Estimates, from a fitted model

Columns: ML-estimated characteristic Debye temperature [K]; ML-estimated volume per atom [Å^3]; ML-estimated formation enthalpy [eV/atom]; ML-estimated thermal conductivity k [W/(cm K)]; ML-estimated Young's modulus [gigapascals]
Sr2MnFeO6 (Fm-3m): 490 11.45 -2.43 0.049 190
Tl0.85In0.15AgS: 140 23.4 -0.27 0.0027 32
SrGd2NiO5: 370 13.42 -3.04 0.023 170
cesium zinc trifluoride: 270 17.15 -2.86 0.020 58
Ta4GeNi: 330 16.10 -0.34 0.11 290
SrBa6Ga6Se16: 200 28.9 -1.55 0.0059 48
Sc2NiSe4: 270 21.3 -1.43 0.020 80
Sr3Ta14Ge9Ir5: 280 18.24 -0.50 0.037 200